| compound | space group | system | method | remark | result |
|---|---|---|---|---|---|
| orthorhombic NaLiMgAlBTe<sub>5</sub> | C222<sub>1</sub>, #20 | - | ML-GW (G0W0@r2SCAN) | - | predicted band-gap energy 3.06 eV |
| La<sub>2</sub>Zr<sub>2</sub>O<sub>7</sub> pyrochlore | - | - | ML-r2SCANh | - | ε<sub>inf</sub> 4.22 |
| trigonal NiTiSbO<sub>6</sub> | P-31c, #163 | - | ML-DFT-r2SCAN | - | predicted band-gap energy 0.00 eV |
| monoclinic RaLaTcN<sub>4</sub> | P2<sub>1</sub>/m, #11 | - | ML-DFT-r2SCAN | - | hole eff. mass 4.7 m0 |
| amorphous Ge8Ga6As68S18 | - | - | ML-r2SCAN+D3 | a learned potential made the glass | predicted energy gap excluding band tails 1.41 eV |
| CeMo6Se8 | R-3 | (01-12) surface | ML-r2SCAN+rVV10 | - | surface energy σ 0.71 J m-2 |
| trigonal V<sub>4</sub>SiB<sub>2</sub>AsC<sub>6</sub> | P-3m1, #164 | - | ML-DFT-r2SCAN | - | bulk modulus B 226 GPa |
| orthorhombic ordered Ba<sub>0.75</sub>Ca<sub>2.25</sub>MgSe<sub>4</sub> | Imm2, #44 | - | ML-DFT-r2SCAN | - | average electron effective mass 0.51 m0 |
| cubic ZrCo<sub>2</sub>Zn(110) slab | Fm-3m, #225 | - | ML-RPBE | - | DFT-RPBE adsorption energy E<sub>ads</sub> of H -0.82 eV |
| glassy Si<sub>34</sub>Te<sub>61</sub>Se<sub>5</sub> (at.%) | - | - | ML-r2SCAN with HSE06's shift | a learned potential made the glass; this method failed a lab check | predicted band gap energy by the Tauc method 1.22 eV |
| monoclinic Sr<sub>6</sub>RhRu<sub>2</sub>O<sub>12</sub> | C2/m, #12 | - | ML-DFT-HSE06 | - | predicted band-gap energy 0.40 eV |
| 1L ZrSe<sub>3</sub> on a VSe<sub>2</sub> electrode | - | - | ML-r2SCAN+rVV10 | - | unrelaxed separation energy per unit area 0.30 J m-2 |
| orthorhombic Cs<sub>2</sub>CdTe<sub>2</sub> | Ibam, #72 | Cs<sub>Cd</sub> defect, in the growth that favours it most | ML-r2SCAN with HSE06 band edges | further charges may be stable | formation energy for E<sub>F</sub> in the middle of the band gap 1.21 eV |
| CdGa25P25S | R3 | neutral S vacancy, S-rich | ML-r2SCAN+rVV10 | - | defect formation enthalpy ΔH<sub>f</sub> 3.51 eV |
| MnAlW2O8 | P-1 | - | ML-r2SCAN+U | - | formation energy from the elements -2.41 eV atom⁻¹ |
| BaSnLiSeS2 | P21/m | - | ML-r2SCAN+rVV10 | - | average electron effective mass 0.66 m0 |
| rhombohedral Na<sub>2</sub>Y<sub>10</sub>ZnP<sub>2</sub>N<sub>7</sub> | R3m, #160 | - | ML-DFT-r2SCAN | - | bulk modulus B 83 GPa |
| cubic HfIr<sub>3</sub>B | Pm-3m, #221 | Hf vacancy diffusion, path: the easiest | ML-r2SCAN on a learned potential's paths | - | migration barrier E<sub>m</sub> 3.67 eV |
| Li2BaAu3 | P6/mmm | (11-22) surface | ML-r2SCAN+rVV10 | - | WF 2.88 eV |
| hexagonal Hf<sub>3</sub>InCo<sub>7</sub>Te(10-10) slab | P-6m2, #187 | - | an ML model of the study of adsorption in HSE06+D4 (starting from r2SCAN's structures) | - | HSE06-D4 E<sub>ad</sub> of H -1.08 eV |
| Ba6N3Br2F | I-4 | at 300 K | ML-DFT-r2SCAN | - | phonon thermal conductivity of the isotopically pure crystal 0.86 W/m·K |
| monoclinic Fr<sub>4</sub>Li<sub>4</sub>GeC<sub>3</sub>O<sub>12</sub> | P2<sub>1</sub>/c, #14 | - | ML-DFT-HSE06 | - | formation energy from the elements -1.84 eV atom⁻¹ |
| orthorhombic HfSnS<sub>3</sub> | Pnma, #62 | C<sub>S</sub> defect | ML-DFT-HSE06 | further charges may be stable | ε(0/-1) − E<sub>v</sub> 0.41 eV |
| CuZn2InSe4 | I-42m | In on Se's site | ML-r2SCAN+rVV10 with HSE06 band edges | further charges may be stable | ε(0/-1) − E<sub>v</sub> 1.45 eV |